Please note that all values here are machine-learned estimates of the indicated method's results, not actual calculations or measurements. Some random noise has been added.

The ML-estimated r2SCAN prediction for the relaxed separation work (lower of the values for leaving the impurity on the film or on the substrate) of the W(110)/TiN(110) (rock salt structure) interface after the addition of C at a coverage of 0.68 ML (remark: not checked against measurements) is 2.9 J/m².
Turning to a complex of a single Ti atom replacing Si and Sc occupying one Si site at nearest-neighbour separation in Si (Fd-3m) (remark: all defects neutral), the ML-estimated HSE06 pair binding energy amounts to 2.2 eV.
Q: What is the ML-estimated HSE06 sequential binding energy (energy with which the preformed neutral cluster holds one further neutral interstitial) for an extra Ru atom between lattice sites held at the vacancy-centred As2V cluster in germanium? A: 3.2 eV.
When SiGe, ordered as zinc blende (the real alloy is random) with La on the Ge sublattice sitting right next to Nb on the Si sublattice is treated with ML-estimated HSE06, the pair binding energy (energy of the isolated neutral defects minus that of the neutral pair) is 4.2 eV.
